These calculated values have been blurred a little, so none is exact.

In the approximate DFT-r2SCAN description of Li_i at the Ge/Si(001) heterointerface (1.69×10¹⁴ per cm²), the partition energy (inside Ge less inside Si) is 0.18 eV.
In this work, the hole barrier from the lower sheet into the upper for CF/SnSe2 bilayer (remark: this method failed a lab check: barrier for holes) at the approximate r²SCAN+rVV10 with HSE06 band edges level is about 2.73 eV.
Based on approximate DFT-HSE06, the transition level below conduction band (-1/-2) for a pair made of an Al dopant on a Si site and a Mg dopant on a Si site in 4H-SiC is estimated at 2.4 eV.
Entry for B in a void of the film (site 1, with 2 Ti and 4 Si as neighbours) at a contact of amorphous Ti0.50Si0.50 on Si, wide sample 8: approximate r²SCAN (VASP, relaxed, k points: 3) segregation energy from the bulk = about -0.4 eV.
We report the approximate HSE06 with spin–orbit coupling hole barrier from the first layer into the second for the interface of GaAs with Hg0.375Zn0.625S0.6875Se0.25Te0.0625, coherently strained to (110)-oriented Ge as about 0.64 eV.
As for a vacancy of Hf next to a vacancy of O in HfZrO4 (Pc, an ordered alloy) (remark: the host may rearrange around v_Hf–v_O(+2); a lower state of v_Hf–v_O(+2) may be missing; the host may rearrange around v_Hf–v_O(+1)), the transition level below conduction band (+2/+1) with approximate DFT-HSE06 comes out at 4.40 eV.
